{"compound": "Sn₀.₁₂₅Ge₀.₈₇₅/Ge₀.₇₅Si₀.₂₅ heterojunction (substrate: Si(001))", "method": "ML-HSE06 + spin-orbit coupling", "remark": "this method failed a lab check", "ΔEc (Si₀.₂₅Ge₀.₇₅ relative to Ge₀.₈₇₅Sn₀.₁₂₅) [eV]": 0.02}
{"compound": "AlP/Ge₀.₈₇₅Si₀.₁₂₅ heterojunction (substrate: GaAs(001))", "method": "ML-HSE06 + spin-orbit coupling", "remark": "this method failed a lab check", "ΔEc (Si₀.₁₂₅Ge₀.₈₇₅ relative to AlP) [eV]": 0.46}
{"compound": "In₀.₂₅Al₀.₃₇₅Ga₀.₃₇₅As/Ga₀.₃₇₅In₀.₆₂₅As heterojunction (substrate: InP(110))", "method": "ML-HSE06 + spin-orbit coupling", "remark": "this method failed a lab check", "ΔEc (In₀.₆₂₅Ga₀.₃₇₅As relative to In₀.₂₅Al₀.₃₇₅Ga₀.₃₇₅As) [eV]": -0.39}
{"compound": "Mg₀.₃₇₅Cd₀.₆₂₅S/Al₀.₅Ga₀.₅As₀.₅P₀.₄₃₇₅Sb₀.₀₆₂₅ heterojunction (substrate: InP(001))", "method": "ML-HSE06 + spin-orbit coupling", "remark": "this method failed a lab check", "ΔEc (Al₀.₅Ga₀.₅As₀.₅P₀.₄₃₇₅Sb₀.₀₆₂₅ relative to Cd₀.₆₂₅Mg₀.₃₇₅S) [eV]": 0.26}
{"compound": "Ga₀.₀₆₂₅Al₀.₉₃₇₅P/Ga₀.₈₇₅Al₀.₁₂₅As heterojunction (substrate: GaAs(110))", "method": "ML-HSE06 + spin-orbit coupling", "remark": "this method failed a lab check", "ΔEc (Al₀.₁₂₅Ga₀.₈₇₅As relative to Al₀.₉₃₇₅Ga₀.₀₆₂₅P) [eV]": 0.25}
{"compound": "Ga₀.₅In₀.₅As/Al₀.₆₈₇₅In₀.₃₁₂₅As heterojunction (substrate: In₀.₆₈₇₅Ga₀.₃₁₂₅As(001))", "method": "ML-HSE06 + spin-orbit coupling", "remark": "this method failed a lab check", "ΔEc (In₀.₃₁₂₅Al₀.₆₈₇₅As relative to In₀.₅Ga₀.₅As) [eV]": 0.78}
{"compound": "Ga₀.₁₈₇₅In₀.₈₁₂₅As/InAs heterojunction (substrate: GaP(001))", "method": "ML-HSE06 + spin-orbit coupling", "remark": "this method failed a lab check", "ΔEc (InAs relative to In₀.₈₁₂₅Ga₀.₁₈₇₅As) [eV]": -0.14}
{"compound": "GaAs0.5625Sb0.4375/AlAs0.25Sb0.75 on InP(001)", "method": "ML-HSE06 + spin-orbit coupling", "remark": "this method failed a lab check", "ΔEc (AlAs₀.₂₅Sb₀.₇₅ relative to GaAs₀.₅₆₂₅Sb₀.₄₃₇₅) [eV]": 0.42}
{"compound": "Ge₀.₅Si₀.₅/Ge₀.₄₃₇₅Si₀.₅₆₂₅ heterojunction (substrate: Si(001))", "method": "ML-HSE06 + spin-orbit coupling", "remark": "this method failed a lab check", "ΔEc (Si₀.₅₆₂₅Ge₀.₄₃₇₅ relative to Si₀.₅Ge₀.₅) [eV]": -0.03}
{"compound": "Ge/In₀.₅Al₀.₃₁₂₅Ga₀.₁₈₇₅P heterojunction (substrate: In₀.₇₅Al₀.₂₅P(110))", "method": "ML-HSE06 + spin-orbit coupling", "remark": "this method failed a lab check", "ΔEc (In₀.₅Al₀.₃₁₂₅Ga₀.₁₈₇₅P relative to Ge) [eV]": 0.52}
{"compound": "In₀.₃₇₅Ga₀.₆₂₅As₀.₈₁₂₅Sb₀.₁₈₇₅/Al₀.₆₈₇₅Ga₀.₃₁₂₅As₀.₅₆₂₅Sb₀.₄₃₇₅ heterojunction (substrate: GaAs(001))", "method": "ML-HSE06 + spin-orbit coupling", "remark": "this method failed a lab check", "ΔEc (Al₀.₆₈₇₅Ga₀.₃₁₂₅As₀.₅₆₂₅Sb₀.₄₃₇₅ relative to In₀.₃₇₅Ga₀.₆₂₅As₀.₈₁₂₅Sb₀.₁₈₇₅) [eV]": 0.47}
{"compound": "AlP₀.₉₃₇₅As₀.₀₆₂₅/Ga₀.₉₃₇₅Al₀.₀₆₂₅As heterojunction (substrate: GaAs(001))", "method": "ML-HSE06 + spin-orbit coupling", "remark": "this method failed a lab check", "ΔEc (Al₀.₀₆₂₅Ga₀.₉₃₇₅As relative to AlAs₀.₀₆₂₅P₀.₉₃₇₅) [eV]": 0.36}